Surrogate-model predictions

Task: estimate the surrogate r2SCAN+rVV10 result for SrZn2P2(0001) [P-3m1] covered by Co(10-10) [P6_3/mmc] (remark: this method failed a lab check: work of separation).
Answer: work of separation 2.09 J/m²

Task: estimate the surrogate r2SCAN+rVV10 result for Co2AlSi2(01-11) [P-3m1] covered by YH2(111) [Fm-3m].
Answer: work of separation 1.88 J/m²

Task: estimate the surrogate r2SCAN+rVV10 result for the SrMoO4(001)/Ce(001) interface (remark: this method failed a lab check: a work of adhesion's change between two substrates).
Answer: work of separation 1.39 J/m²

Q: What does surrogate r2SCAN+rVV10 give for As2Te3(201) [C2/m] covered by CuAl2(211) [I4/mcm] (remark: this method failed a lab check: work of separation)?
A: The work of separation is 1.03 J/m².

Q: What does surrogate r2SCAN+rVV10 give for GdNbO4(110) [C2/c] covered by V3Sn(100) [Pm-3n] (remark: this method failed a lab check: work of separation)?
A: The work of separation is 1.77 J/m².

Q: What does surrogate r2SCAN+rVV10 give for Bi2SiO5(100) [Cmc2_1] covered by Cu2CdSnS4(001) [I-42m]?
A: The work of separation is 0.56 J/m².

Task: estimate the surrogate r2SCAN+rVV10 result for V8N(100) [P4_2/mnm] covered by Ti2C(100) [Fd-3m].
Answer: work of separation 4.31 J/m²

Q: What does surrogate r2SCAN+rVV10 give for P63/mmc Mo2GaC(10-12) on R-3m RbSmO2(0001) (remark: this method failed a lab check: work of separation)?
A: The work of separation is 0.56 J/m².

Q: What does surrogate r2SCAN+rVV10 give for P213 RhSi(110) on P21/m ZrS3(001) (remark: this method failed a lab check: work of separation)?
A: The work of separation is 0.88 J/m².

Q: What does surrogate r2SCAN+rVV10 give for P63/mmc YCuO2(11-22) on Fm-3m GeTe(100)?
A: The work of separation is 0.73 J/m².

Q: What does surrogate r2SCAN+rVV10 give for BaH2(001) [Pnma] covered by AgInO2(01-12) [R-3m]?
A: The work of separation is 1.21 J/m².

Q: What does surrogate r2SCAN+rVV10 give for the B-ended Mo2B(001)/Au(001) interface (remark: this method has passed no lab check, and failed one on pairs that react)?
A: The work of separation is 2.94 J/m².

Q: What does surrogate r2SCAN+rVV10 give for Fm-3m Ag(111) on P63/mmc MnTe(10-10) (remark: this method failed a lab check: work of separation)?
A: The work of separation is 0.79 J/m².

Task: estimate the surrogate r2SCAN+rVV10 result for W2B(101) [I4/mcm] covered by Pd4S(110) [P-42_1c].
Answer: work of separation 4.86 J/m²

Task: estimate the surrogate r2SCAN+rVV10 result for NaTmS2(10-14) [R-3m] covered by Dy(10-10) [P6_3/mmc] (remark: this method failed a lab check: work of separation).
Answer: work of separation 1.43 J/m²

Q: What does surrogate r2SCAN+rVV10 give for MgPdF6(01-12) [R-3] covered by KErS2(10-14) [R-3m]?
A: The work of separation is 0.91 J/m².

Task: estimate the surrogate r2SCAN+rVV10 result for Zr3GeO8(101) [I-42m] covered by Ag2F(10-10) [P-3m1] (remark: this method failed a lab check: work of separation).
Answer: work of separation 1.6 J/m²

Task: estimate the surrogate r2SCAN+rVV10 result for RuIn3(001) [P4_2/mnm] covered by Pt(100) [Fm-3m] (remark: this method failed a lab check: work of separation).
Answer: work of separation 3.3 J/m²

Q: What does surrogate r2SCAN+rVV10 give for PtSb(10-10) [P6_3/mmc] covered by Ag(110) [Fm-3m]?
A: The work of separation is 1.71 J/m².

Q: What does surrogate r2SCAN+rVV10 give for I4/mmm In(101) on Pm-3m Ni3Si(111)?
A: The work of separation is 2.33 J/m².

Q: What does surrogate r2SCAN+rVV10 give for Ca2Sn(100) [Pnma] covered by Cu3Au(111) [Pm-3m] (remark: this method failed a lab check: work of separation)?
A: The work of separation is 1.52 J/m².

Task: estimate the surrogate r2SCAN+rVV10 result for ZrS3(001) [P2_1/m] covered by HgCdO2(11-1) [C2/m].
Answer: work of separation 0.38 J/m²

Q: What does surrogate r2SCAN+rVV10 give for CaZn2As2(10-11) [P-3m1] covered by Cr5B3(112) [I4/mcm] (remark: this method failed a lab check: work of separation)?
A: The work of separation is 2.4 J/m².

Q: What does surrogate r2SCAN+rVV10 give for Ti2GaC(0001) [P6_3/mmc] covered by Co2MnAl(111) [Fm-3m]?
A: The work of separation is 4.85 J/m².